ML-r2SCAN+rVV10 predicts that Fm-3m Rh2P(111) on R-3m Sr3V2O8(0001), fit 2 (remark: this method failed a lab check) has a W_sep of 0.78 J m-2. ML-r2SCAN+rVV10 predicts that orthorhombic Si2N2O (100) covered by rhombohedral CaPdF6 (01-12), fit 2 (remark: this method failed a lab check) has a W_sep of 2.24 J m-2. ML-r2SCAN+rVV10 predicts that tetragonal La2Pd2O5 (111) covered by cubic Ar (100) (remark: this method failed a lab check) has a W_sep of 0.20 J m-2. ML-r2SCAN+rVV10 predicts that tetragonal BaTe3 (001) covered by tetragonal ZrO2 (001) (remark: this method failed a lab check) has a W_sep of 0.44 J m-2. ML-r2SCAN+rVV10 gives rhombohedral Ni3Se2 (11-20) covered by hexagonal CuAlO2 (11-20) (remark: this method failed a lab check) a W_sep of 1.17 J m-2. ML-r2SCAN+rVV10 gives P63/mmc Zr2InN(0001) on Pnnm PtO2(100) (remark: this method failed a lab check) a W_sep of 6.85 J m-2. ML-r2SCAN+rVV10 predicts that cubic GeTe (110) covered by cubic AlAs (110), fit 2 (remark: this method failed a lab check) has a W_sep of 0.70 J m-2. ML-r2SCAN+rVV10 predicts that hexagonal WC (10-10) covered by monoclinic Pt5Se4 (001) (remark: this method failed a lab check) has a W_sep of 1.77 J m-2. ML-r2SCAN+rVV10 gives cubic LaS (100) covered by orthorhombic AuSn4 (010) (remark: this method failed a lab check) a W_sep of 1.25 J m-2. ML-r2SCAN+rVV10 gives Fm-3m ScN(100) on P21/m MoTe2(001) (remark: this method failed a lab check) a W_sep of 0.52 J m-2. ML-r2SCAN+rVV10 predicts that hexagonal AlN (10-10) covered by cubic Au (111), fit 3 (remark: this method failed a lab check) has a W_sep of 1.74 J m-2. ML-r2SCAN+rVV10 predicts that cubic ZrN (100) covered by cubic Na2Se (110), fit 2 (remark: this method failed a lab check) has a W_sep of 0.70 J m-2. ML-r2SCAN+rVV10 predicts that tetragonal ZrO2 (101) covered by hexagonal Y5Ge3 (10-10) (remark: this method failed a lab check) has a W_sep of 1.94 J m-2. ML-r2SCAN+rVV10 gives F-43m InSb(110) on P21/c TaON(100) (remark: this method failed a lab check) a W_sep of 0.58 J m-2. ML-r2SCAN+rVV10 predicts that R-3m TlBiTe2(10-14) on P4mm PbTiO3(100) (remark: this method failed a lab check) has a W_sep of 0.57 J m-2. ML-r2SCAN+rVV10 predicts that cubic AlP (111)B covered by cubic Cu3VSe4 (110), fit 3 (remark: this method failed a lab check) has a W_sep of 1.10 J m-2. ML-r2SCAN+rVV10 predicts that Cmcm ZrSi(010) on I41/amd ZrSiO4(110) (remark: this method failed a lab check) has a W_sep of 1.01 J m-2. ML-r2SCAN+rVV10 gives orthorhombic YScO3 (110) covered by rhombohedral RbLuS2 (0001) (remark: this method failed a lab check) a W_sep of 0.44 J m-2. ML-r2SCAN+rVV10 gives Fd-3m C(100) on Fm-3m Rb2PtCl6(111), fit 2 (remark: this method failed a lab check) a W_sep of 0.27 J m-2. ML-r2SCAN+rVV10 predicts that hexagonal CuS (0001) covered by orthorhombic TiGe2 (010), fit 2 (remark: this method failed a lab check) has a W_sep of 1.59 J m-2. ML-r2SCAN+rVV10 gives tetragonal Cu2ZnGeSe4 (001) covered by tetragonal SnF4 (001) (remark: this method failed a lab check) a W_sep of 0.33 J m-2. ML-r2SCAN+rVV10 gives hexagonal MoSe2 (0001) covered by orthorhombic CuTe (001) (remark: this method failed a lab check) a W_sep of 0.29 J m-2. ML-r2SCAN+rVV10 predicts that cubic Ge (111) covered by tetragonal IrO2 (110) (remark: this method failed a lab check) has a W_sep of 2.48 J m-2. ML-r2SCAN+rVV10 gives tetragonal AgAlTe2 (103) covered by hexagonal SrPd5 (0001), fit 2 (remark: this method failed a lab check) a W_sep of 2.29 J m-2.